an ML model of a learned potential gives a-Si–Sr–O–N (29.5 at.% Si, 11.5 at.% Sr, 36 at.% O and 23 at.% N) a density of 3.25 g/cm³.
ML-DFT-r2SCAN gives orthorhombic RuIn2O6 in #19 a shear modulus of 58 GPa.
ML-r2SCAN+rVV10 predicts that R-3m RbTmO2(10-14) on P42/mnm IrIn3(100) (remark: this method failed a lab check) has a work of separation of 0.82 J/m².
ML-r2SCAN+rVV10 with HSE06 band edges gives Cu(001) on LiF(001) (rock salt structure) an electron barrier of 6.22 eV.